Machine-learning estimates for materials that may not exist:

* In0.4375Ga0.5625As/In0.375Al0.625As0.75P0.25 on In0.125Ga0.875As(001): ML-HSE06 + SOC (remark: this method failed a lab check) valence-band edge of the first layer above that of the second layer 0.48 eV
* Ir2(SeO4)(TeO3)2 [C2/c]: ML-r2SCAN static relative permittivity 14.2
* BaNbSbO$_{6}$ [P$\bar{3}$1c, trigonal], $\mathrm{Sr_{Nb}}$ center: ML-HSE06 (remark: further charges may be stable) acceptor ionization energy (-/0) 1.62 eV
* In0.5625Ga0.4375P/Al0.625Ga0.375P0.75Sb0.25 on AlP(001): ML-HSE06 + SOC (remark: this method failed a lab check) valence-band edge of the first layer above that of the second layer -0.30 eV
* InAs/InAlAs (In content 12.5%) heterojunction, (001) orientation, at the in-plane lattice constant of Al$_{0.625}$Ga$_{0.375}$As$_{0.4375}$Sb$_{0.5625}$: ML-HSE06 + SOC (remark: this method failed a lab check) conduction-band edge of the second layer above that of the first layer 0.90 eV
* TaNi$_{2}$(001) [I4/mmm]/CoO(100) [Fm$\bar{3}$m] stack: ML-r²SCAN+rVV10 (remark: this method failed a lab check) work of separation W$_{sep}$ 2.83 J m-2
* Bi$_{3}$Se$_{4}$(0001) [R$\bar{3}$m]/Ga$_{2}$O$_{3}$(100) [C2/m] stack: ML-r²SCAN+rVV10 (remark: this method failed a lab check) work of separation W$_{sep}$ 0.33 J m-2
* GaO(OH) (gallium oxyhydroxide) [Pmn2$_{1}$, orthorhombic]: ML-r2SCAN ion-clamped dielectric constant 3.62
* thulium zirconium oxide (Tm$_{2}$ZrO$_{5}$) [Cmcm, orthorhombic]: ML-r²SCAN0 ion-clamped dielectric constant 3.27
* K2W4O13 [P-1], (100) surface: ML-r2SCAN specific surface energy 0.30 J m-2
* AlP(001) covered by ScAl$_{3}$: ML-r2SCAN interfacial energy per unit area (γ$_{int}$) 0.79 J m-2
* Zn2Ta2O7 [P2/c], (100) surface: ML-r2SCAN VBM depth below vacuum 6.84 eV
* a-Sb$_{25}$Fe$_{34}$Ti$_{41}$: ML-r²SCAN+rVV10 (remark: a learned potential made the glass) Young's modulus of elasticity 94 GPa
* FeTe$_{2}$O$_{5}$ [Pbcn, orthorhombic]: ML-r²SCAN+U mean linear CTE at room temperature 8.5 ppm/K
* V3Bi on amorphous HfO2 with 4.5 O/nm² between them: ML-r2SCAN (remark: a learned potential made the glass; this method failed a lab check) metal gate effective work function 4.13 eV
* K4Al8SiGe3As4 [Pnma]: ML-HSE06 predicted bandgap 1.03 eV
* non-crystalline 21.3B$_{2}$O$_{3}$–38.7TiO$_{2}$–32.3SiO$_{2}$–7.7Al$_{2}$O$_{3}$ (mol%): ML-r2SCAN (remark: a learned potential made the glass) total dielectric constant (electronic + ionic) 7.27
* CrSi$_{31}$O$_{64}$ [C2, monoclinic]: ML-HSE06 ion-clamped dielectric constant 2.32
* C$_{12}$H$_{11}$N$_{5}$O [P2$_{1}$, monoclinic]: ML-r²SCAN+rVV10 shear modulus 5.3 GPa
* a-Be$_{0.9}$Ga$_{0.1}$O$_{1.05}$–GaN interface: ML-r²SCAN with hybrid band edges (remark: a learned potential made the glass; this method failed a lab check) conduction band offset (insulator relative to the semiconductor) 2.56 eV
* La5Mg4 [I4/m], (120) surface: ML-r2SCAN work function Φ 3.02 eV
* NiAl$_{3}$SiN$_{5}$ [Pmna, orthorhombic]: ML-r2SCAN static relative permittivity 9.4
* P63/mmc Zr2N2S(0001) on Pnma LaGaO3(001): ML-r²SCAN+rVV10 with HSE06 band edges valence-band edge of the film above that of the substrate 2.39 eV
* Rb$_{2}$ZrTiTe$_{2}$Se$_{3}$ (010) [Cmc2$_{1}$, orthorhombic]: an ML model of the study of adsorption in HSE06+D4 (starting from r²SCAN+rVV10's structures) energy change on oxygen adsorption using the HSE06 hybrid functional with Grimme's D4 dispersion 1.28 eV